Approximate values: calculated results with some random noise added.

With the approximate hybrid DFT (HSE06) functional, the transition level below conduction band (0/-1) for the Pt_Si–Sb_Si center in diamond cubic Si (Fd3̄m, No. 227) works out to about 0.28 eV.
We consider diffusion of the Nb_Ru-V_Ru complex in hcp Ru (P6₃/mmc, No. 194), for which the approximate DFT (r2SCAN) solute-vacancy binding energy (positive if they attract) is about 0.21 eV.
For a system consisting of the In₀.₆₂₅Ga₀.₃₇₅As₀.₉₃₇₅P₀.₀₆₂₅/In₀.₃₇₅Ga₀.₆₂₅As heterojunction on a (001) InP substrate, the approximate HSE06 + SOC electron barrier from the first layer into the second is 0.25 eV.
The approximate hybrid DFT (HSE06) value of the metastable transition level below conduction band (-1/-2) for the Al_Hf–Hᵢ center in ferroelectric orthorhombic HfO₂ is 2.7 eV.
When the N_O–Zr_Sc center in bixbyite Sc₂O₃ is treated with approximate DFT (r2SCAN), the lowest energy found relative to the nearest pair (charge 0, 3.68 Å apart) is 0.4 eV.
For a-Al₂O₃ with a Ru₃Zn metal gate (remark: a learned potential made the glass), the unrelaxed work of separation expected from approximate DFT (r2SCAN) is about 1.17 J/m².
Using approximate hybrid DFT (HSE06), we find that the binding energy (positive if they attract) (between neutral defects) for a vacancy of Si next to interstitial Li in diamond cubic Si (Fd-3m) (remark: the atom fills the vacancy) is about 1.25 eV.
